Estimates from a network trained on simulations (not calculations).

We ran ML-r2SCAN+rVV10 with HSE06 band edges on the hexagonal Ru(0001)/orthorhombic Sr<sub>2</sub>Nb<sub>2</sub>O<sub>7</sub>(010) contact (remark: this method failed a lab check) and found that its barrier height Φ<sub>Bn</sub> is -0.02 eV.

When the AlNiPbNO<sub>7</sub> (001) surface (C2/c, No. 15) is calculated with an ML model of the study of adsorption in HSE06+D4 (starting from r2SCAN's structures), the HSE06-D4 adsorption energy of H<sub>2</sub>O is -1.06 eV.